Estimates, from a fitted model

Table. ML-estimated work function [eV].
Fe2CoTlCdO7 5.19
TlFeAs [P4/nmm] 3.49
In2Ag2Bi2S3Cl8 5.30
Ca2Ni 2.76
PtSi2 4.81
LaAl4 3.82
monoclinic H6PbCNF3 [Pc] 4.86
hexagonal Tb0.1Dy0.9 [P63/mmc] 3.16